Estimates for ideal, clean interfaces

Task: estimate the surrogate r2SCAN+rVV10 result for P6222 NbGe2(10-10) deposited on P-3m1 SnSe2(0001) (remark: this method failed a lab check: work of separation).
Answer: work of separation 1.4 J/m²

Task: estimate the surrogate r2SCAN+rVV10 result for P21212 Pd7Se4(010) deposited on F-43m BeSe(110) (remark: this method failed a lab check: work of separation).
Answer: work of separation 1 J/m²

Q: What does surrogate r2SCAN+rVV10 give for Fm-3m YH2(111) deposited on P63/mmc YCuO2(11-20) (remark: this method failed a lab check: work of separation)?
A: The work of separation is 1.2 J/m².

Q: What does surrogate r2SCAN+rVV10 give for P63/mmc Tm(0001) deposited on F-43m YPtSb(110) (remark: this method failed a lab check: work of separation)?
A: The work of separation is 2.6 J/m².